Properties predicted by machine learning for materials that may not exist (not calculations):

Compound & Space group & Case & Theory & Remark & Result \\
\hline
AgSrTeF (100) & #2 & from the bulk band edges & ML-r2SCAN & - & ionization energy 4.29 eV \\
Ba2Ge3P12 & Im-3 & - & ML-r2SCAN & - & electron effective mass 0.87 electron masses \\
In0.3125Al0.6875As0.8125Sb0.1875/In0.875Al0.125P on InP(001) & - & - & ML-HSE06 with spin–orbit coupling & this method failed a lab check & electron barrier from the first layer into the second -0.34 eV \\
Ge7Sn with an a-Hf0.6Mg0.4O1.6 overlayer & - & - & ML-r2SCAN with hybrid band edges & a learned potential made the glass; this method failed a lab check & electron barrier 3.28 eV \\
rhombohedral perovskite-structured LaAlO3 (10−10)/Bi (0001) interface & - & - & ML-r2SCAN+rVV10 with HSE06 band edges & - & electron barrier 2.05 eV \\
Ru3SnGaTi2 & #194 & - & ML-r2SCAN & - & estimated band gap 0.00 eV \\
Al2CaP2 & #139 & - & ML-r2SCAN & - & bulk modulus 63 GPa \\
MnAs contact on InAs (110) & - & - & ML-r2SCAN & - & interface energy 1.76 J/m² \\
InAlSb2 & P-4m2 & Sb on In's site & ML-DD-RSH-CAM & further charges may be stable & transition level above valence band (+1/0) 0.79 eV \\
YLuO3/Ba0.5Pb0.5SnO3 interface, (001) orientation, at the in-plane lattice constant of CaZr0.5Ti0.5O3 & - & - & an ML model of a dielectric-dependent hybrid with spin–orbit coupling & this method failed a lab check & hole barrier from the first layer into the second 0.52 eV \\
a-Si30Se70 & - & - & ML-r2SCAN & a learned potential made the glass & static dielectric constant 5.75 \\
RhSnGa3Sc3 & #51 & - & ML-r2SCAN & - & phonon-limited resistivity at 300 K 36.1 μΩ cm \\
hexagonal MoS2 (0001) with a cubic Rb2O (100) overlayer & - & - & ML-r2SCAN+rVV10 & this method failed a lab check & work of separation 0.45 J/m² \\
amorphous Nb70Co13B17 & - & - & ML-r2SCAN & a learned potential made the glass; the modulus is about 15% above a fully relaxed glass's & Young's modulus 147 GPa \\
carbon & #194 & In at infinite dilution & ML-r2SCAN+rVV10 & - & heat of solution from its element 7.61 eV \\
Cu16In3Mg & #87 & - & ML-HSE06 & - & estimated band gap 0.00 eV \\